Estimated by a model fitted to DFT

formula; symmetry; case; method; remark; result
4H-silicon carbide; -; Si self-interstitial next to vanadium incorporated on the Si sublattice; ML-hybrid DFT (HSE06); -; binding energy (positive if they attract) (vanadium_Si(-1) + Si_i(0) → vanadium_Si–Si_i(-1)) 2.09 eV
monoclinic hafnia; P21/c, monoclinic; interstitial N next to interstitial Cu (N_i–Cu_i); ML-predicted hybrid DFT (HSE06); -; binding energy (positive if they attract) (between neutral defects) 3.28 eV
sapphire (aluminum oxide); -; N incorporated on the O sublattice next to Ga incorporated on the Al sublattice (N_O–Ga_Al); ML-estimated hybrid DFT (HSE06); shallow levels aren't counted; transition level above valence band (+1/0) 1.34 eV